# ML estimates for known or invented materials (not first-principles results)

amorphous Si58Al34Y8 oxynitride with 49% N
functional: ML-r2SCAN+rVV10
remark: a learned potential made the glass
E: 168 GPa

amorphous Si$_{18}$C$_{67}$H$_{15}$ (at.%, density 2.221 g/cm³)
functional: ML-r2SCAN+rVV10
remark: a learned potential made the glass
E: 176 GPa

Fe$_{71}$Pb$_{10}$Hf$_4$P$_{15}$ glass
functional: ML-r²SCAN
remark: a learned potential made the glass; the modulus is about 15% above a fully relaxed glass's
E: 109 GPa

Sn$_{92}$Ga$_8$ glass
functional: ML-r2SCAN+rVV10
remark: a learned potential made the glass
E: 46.7 GPa

amorphous Si$_{0.84}$B$_{0.16}$O$_{1.42}$N$_{0.333}$
functional: ML-r2SCAN+rVV10
remark: a learned potential made the glass
E: 82 GPa

amorphous (Sc$_2$O$_3$)$_{0.399}$(SiO$_2$)$_{0.601}$
functional: ML-r2SCAN+rVV10
remark: a learned potential made the glass
E: 100 GPa

amorphous Al$_{0.77}$Si$_{0.23}$O$_{0.774}$N$_{0.561}$
functional: ML-r2SCAN+rVV10
remark: a learned potential made the glass
E: 188 GPa

amorphous Ge$_{59}$Te$_{21}$Se$_{13}$S$_7$
functional: ML-r2SCAN+rVV10
remark: a learned potential made the glass
E: 39.0 GPa

amorphous (SiO$_2$)$_{0.51}$(GeO$_2$)$_{0.37}$(CaO)$_{0.12}$
functional: ML-r2SCAN+rVV10
remark: a learned potential made the glass
E: 59 GPa

amorphous Zn80K20 oxide
functional: ML-r2SCAN+rVV10
remark: a learned potential made the glass
E: 63 GPa

amorphous (ZnO)$_{0.806}$(HfO$_2$)$_{0.147}$(In$_2$O$_3$)$_{0.047}$
functional: ML-r2SCAN+rVV10
remark: a learned potential made the glass
E: 100 GPa

amorphous (SiO$_2$)$_{0.36}$(ZnO)$_{0.33}$(HfO$_2$)$_{0.2}$(SnO$_2$)$_{0.11}$
functional: ML-r2SCAN+rVV10
remark: a learned potential made the glass
E: 95 GPa

amorphous Si60Mg17Y16Al7 oxynitride with 40% N
functional: ML-r2SCAN+rVV10
remark: a learned potential made the glass
E: 137 GPa

amorphous (Ta$_2$O$_5$)$_{0.289}$(TeO$_2$)$_{0.336}$(TiO$_2$)$_{0.322}$(Nb$_2$O$_5$)$_{0.054}$
functional: ML-r2SCAN+rVV10
remark: a learned potential made the glass
E: 80 GPa

amorphous (Al$_2$O$_3$)$_{0.575}$(SrO)$_{0.268}$(ZnO)$_{0.157}$
functional: ML-r2SCAN+rVV10
remark: a learned potential made the glass
E: 109 GPa

Fe$_{77}$Ni$_4$B$_{13}$P$_6$ glass
functional: ML-r²SCAN
remark: a learned potential made the glass; the modulus is about 15% above a fully relaxed glass's
E: 158 GPa

amorphous (SiO$_2$)$_{0.829}$(Na$_2$O)$_{0.105}$(TiO$_2$)$_{0.066}$
functional: ML-r2SCAN+rVV10
remark: a learned potential made the glass
E: 57 GPa

amorphous Hf48Al36Si16 oxynitride with 32% N
functional: ML-r2SCAN+rVV10
remark: a learned potential made the glass
E: 159 GPa

Fe$_{60}$W$_7$Cr$_7$P$_{26}$ glass
functional: ML-r²SCAN
remark: a learned potential made the glass; the modulus is about 15% above a fully relaxed glass's
E: 152 GPa

amorphous Si$_{32}$As$_{16}$Se$_{52}$
functional: ML-r2SCAN+rVV10
remark: a learned potential made the glass
E: 17.5 GPa

amorphous (GeO$_2$)$_{0.553}$(Ga$_2$O$_3$)$_{0.176}$(MgO)$_{0.271}$
functional: ML-r2SCAN+rVV10
remark: a learned potential made the glass
E: 90 GPa

amorphous Al$_{0.73}$B$_{0.21}$Si$_{0.06}$O$_{1.057}$N$_{0.316}$
functional: ML-r2SCAN+rVV10
remark: a learned potential made the glass
E: 153 GPa

amorphous Ti62Ta20Al18 oxide
functional: ML-r2SCAN+rVV10
remark: a learned potential made the glass
E: 119 GPa

amorphous Si56Hf44 oxide
functional: ML-r2SCAN+rVV10
remark: a learned potential made the glass
E: 84 GPa